Estimated by a model fitted to DFT

{"formula": "zinc-blende GaAs", "case": "nearest-neighbor pair of a Cu interstitial and a Si_Ga substitution", "xc": "ML-predicted HSE06", "binding energy (positive if they attract) (Fermi level at the valence band's top) [eV]": -0.24}
{"formula": "hexagonal GaN", "case": "complex of Hf at a site normally held by Ga and Hf on the Ga sublattice at nearest-neighbour separation", "xc": "estimated HSE06", "energy lowering upon pairing, Hf_Ga(+1) + Hf_Ga(+1) + e⁻ → Hf_Ga–Hf_Ga(+1) [eV]": -0.17}
{"formula": "fluorite CaF2", "case": "V_F vacancy next to a Cu_i interstitial", "xc": "ML-estimated HSE06", "binding energy of the complex formed via v_F(0) + Cu_i(+1) → v_F–Cu_i(+1) [eV]": 1.3}
{"formula": "wurtzite AlN", "case": "nearest-neighbour pair of Sn at a site normally held by Al and S substituting for N", "xc": "ML-HSE06", "binding energy of the complex formed via S_N(0) + Sn_Al(-1) → S_N–Sn_Al(-1) [eV]": 1}
{"formula": "zinc-blende GaP", "case": "nearest-neighbor pair of a Fe atom at an interstitial site and substitutional Ca on the Ga sublattice", "xc": "ML-predicted HSE06", "equilibrium binding energy at the valence band's top [eV]": 0.62}
{"formula": "alpha-Al2O3", "sg": "R-3c", "case": "Re_Al-V_Al complex", "xc": "ML-predicted HSE06", "association energy for Re_Al(+2) + v_Al(-2) → Re_Al–v_Al(0) [eV]": 3.19}
{"formula": "HfZrO4", "sg": "Pc", "case": "Mg_Hf-P_Hf complex, an ordered alloy", "xc": "estimated HSE06", "association energy for Mg_Hf(-2) + P_Hf(+1) → Mg_Hf–P_Hf(-1) [eV]": 0.73}
{"formula": "Si-I", "case": "single As atom replacing Si directly beside B on the Si sublattice", "xc": "ML-estimated HSE06", "binding energy (attraction positive) for As_Si(+1) + B_Si(-1) → As_Si–B_Si(0) [eV]": 0.37}
{"formula": "bulk 2H-WSe2", "case": "Zn_W substitutional defect adjacent to the Li_i defect", "xc": "estimated HSE06", "neutral binding energy [eV]": 1.72}
{"formula": "β-Si3N4", "sg": "P63/m", "case": "complex of the Mg-on-Si substitution and Se occupying one N site at nearest-neighbour separation", "xc": "ML-predicted HSE06", "binding energy (positive if they attract) (Mg_Si(-2) + Se_N(-1) → Mg_Si–Se_N(-3)) [eV]": -0.58}
{"formula": "beta-Ga2O3", "case": "substitutional Na on the Ga site paired with the Ca-on-Ga substitution at nearest-neighbour distance", "xc": "ML-predicted HSE06", "binding energy of the neutral pair [eV]": 1.07}
{"formula": "monoclinic ZrO2", "case": "Mg at a site normally held by Zr next to Zn on the Zr sublattice", "xc": "estimated HSE06", "defect-pair binding energy for Mg_Zr(0) + Zn_Zr(0) → Mg_Zr–Zn_Zr(0) [eV]": 1.12}
{"formula": "4H-SiC", "case": "complex of a vanadium dopant on a silicon site and a niobium dopant on a silicon site", "xc": "surrogate HSE06 hybrid DFT", "binding energy (positive if they attract) (Nb_Si(+1) + vanadium_Si(0) → Nb_Si–vanadium_Si(+1)) [eV]": 0.34}
{"formula": "α-Ge", "case": "complex of the Co interstitial and the P-on-Ge substitution at nearest-neighbour separation", "xc": "ML-estimated HSE06", "binding energy, neutral complex from neutral partners [eV]": -0.11}
{"formula": "monoclinic HfO2", "case": "complex of Be replacing a Hf atom and a Hf vacancy", "xc": "ML-estimated HSE06", "complex binding energy for total charge -4 [eV]": 0.6}
{"formula": "rutile SnO2", "sg": "P42/mnm", "case": "C_O-Ge_Sn complex", "xc": "ML-predicted HSE06", "fixed-charge binding energy for C_O(+4) + Ge_Sn(0) → C_O–Ge_Sn(+4) [eV]": 1.25}
{"formula": "anatase TiO2", "case": "first-neighbour pair formed by the Be interstitial and the H_i defect", "xc": "ML-estimated HSE06", "energy released by the reaction Be_i(+2) + H_i(+1) → Be_i–H_i(+3) [eV]": -0.12}
{"formula": "cubic diamond (C)", "case": "C_i-N_i complex", "xc": "ML-predicted HSE06", "stabilization energy of the pair in C_i(0) + N_i(+1) → C_i–N_i(+1) [eV]": 5.06}
{"formula": "cubic Y2O3", "sg": "Ia-3", "case": "Sn on the Y sublattice as a nearest neighbour of the Se_O substitutional defect", "xc": "estimated HSE06", "binding energy (positive if they attract) (Se_O(+2) + Sn_Y(+1) → Se_O–Sn_Y(+3)) [eV]": 0.15}